Estimated by a model fitted to DFT

We ran ML-predicted HSE06 on the first-neighbour pair formed by interstitial K and interstitial Na in diamond cubic Si (space group Fd-3m) and found that its complex binding energy, K_i(+1) + Na_i(+1) → K_i–Na_i(+2) is -0.27 eV.
When the +1 state of Fe on C moving with a neighbouring V_C in SiC (4H) is calculated with ML-estimated r2SCAN, the migration energy is 4.88 eV.